Machine-learning estimates, not calculations

estimated HSE06 run on monoclinic HfO2 (space group P21/c), N_O-V_Hf pair finished: binding energy (positive if they attract) (Fermi level at the host's own trapped hole's level) = 3.74 eV
ML-HSE06 run on 2H-AlN, vacancy of Al next to interstitial K finished: equilibrium binding energy at the valence band's top = 0.62 eV
ML-estimated HSE06 run on beta-Ga2O3, P on the O site next to an extra, interstitial Ga atom (remark: shallow levels aren't counted) finished: +4/+2 thermodynamic level (from VBM) = 1.41 eV
surrogate HSE06 run on bixbyite In2O3, Na in place of one In atom next to interstitial N (remark: shallow levels aren't counted) finished: 0/-1 level, VBM-referenced = 2.32 eV
estimated HSE06 run on germanium, B on Ge's site next to interstitial Fe finished: binding energy (positive if they attract) (Fermi level at the valence band's top) = 0.47 eV
ML-HSE06 run on zinc-blende GaAs, Ga on As's site next to Ge on Ga's site finished: equilibrium binding energy at the valence band's top = 0.32 eV
estimated HSE06 run on wurtzite BeO, interstitially diffusing As in charge state -1 finished: migration barrier = 1.4 eV
estimated HSE06 run on α-quartz SiO2, complex of Ba substituting for Si and a Sc atom occupying a Si site (remark: shallow levels aren't counted) finished: +1/0 ionization level above the VBM = 1.25 eV
ML-predicted HSE06 run on 3C-SiC (space group F-43m), Zn on C's site next to interstitial N finished: binding energy (positive if they attract) (Zn_C(0) + N_i(0) → Zn_C–N_i(0)) = 2.05 eV
surrogate r2SCAN run on HfSiO4, -1 state of interstitial Ag atoms, zircon-type finished: long-range migration barrier = 0.22 eV
ML-predicted HSE06 run on α-Al2O3, nearest-neighbor pair of Zn on the Al site and Be replacing an Al atom (remark: shallow levels aren't counted) finished: ε(-1/-2) − E_V = 1.85 eV
ML-HSE06 run on quartz-type GeO2, B_Ge-Mg_Ge complex (remark: shallow levels aren't counted) finished: -2/-3 level, VBM-referenced = 4.25 eV